Approximate values from a learned model for real and hypothetical materials (not first-principles results).

1. As$_{2}$Te$_{9}$ (space group I2$_{1}$3): ML-rev-vdW-DF2 formation energy from the elements 0.10 eV per atom
2. interface of GaSb$_{0.6875}$As$_{0.3125}$ with InAs$_{0.1875}$P$_{0.5}$Sb$_{0.3125}$, coherently strained to (110)-oriented InAs: ML-HSE06 + spin-orbit coupling (remark: this method failed a lab check) valence band offset of GaAs$_{0.3125}$Sb$_{0.6875}$ with respect to InAs$_{0.1875}$P$_{0.5}$Sb$_{0.3125}$ 0.36 eV
3. Li$_{2}$LuInS$_{4}$ (110) surface (space group Imma): ML-r²SCAN valence band maximum below the vacuum level 5.86 eV
4. VN/diamond(001) interface: ML-r²SCAN interface energy per unit area 3.58 J/m2
5. TaNbSe (space group P4/nmm): ML-r2SCAN+rVV10 (remark: without LO-TO splitting) highest Γ-point phonon frequency 236 cm⁻¹
6. Na8SnP4 (space group Fd-3m): ML-r²SCAN (remark: without LO-TO splitting) highest Γ-point phonon frequency 302 cm⁻¹
7. a-MgSiON (25.9 at.% Mg, 19.6 at.% Si, 33.2 at.% O and 21.2 at.% N): ML-r²SCAN (remark: a learned potential made the glass) predicted E$_{g}$ including tail states 3.02 eV
8. interface of β-Ga$_{2}$O$_{3}$ with β-Al$_{1.25}$In$_{0.5}$Ga$_{0.25}$O$_{3}$, coherently strained to (010)-oriented β-In$_{0.25}$Ga$_{1.75}$O$_{3}$: an ML model of a dielectric-dependent hybrid + spin-orbit coupling (remark: this method failed a lab check) conduction band offset of β-Al$_{1.25}$In$_{0.5}$Ga$_{0.25}$O$_{3}$ with respect to β-Ga$_{2}$O$_{3}$ 0.47 eV
9. a-SiAlLaON (19.5 at.% Si, 17.5 at.% Al, 2.8 at.% La, 42.2 at.% O and 18.1 at.% N): ML-r²SCAN (remark: a learned potential made the glass) ΔE$_{f}$ -2.45 eV per atom
10. Li$_{3}$Sc$_{2}$InO$_{6}$ (space group P6$_{3}$/mmc): ML-HSE06 predicted band-gap energy 5.00 eV
11. NaY$_{2}$MgCuB$_{5}$O$_{13}$ (space group C2/c): ML-r²SCAN direction-averaged phonon thermal conductivity of the isotopically pure crystal at 300 K from the Boltzmann transport equation with r2SCAN 2.98 W m⁻¹ K⁻¹
12. ScGaCO (space group P6$_{3}$mc): ML-HSE06 formation energy from the elements -1.56 eV per atom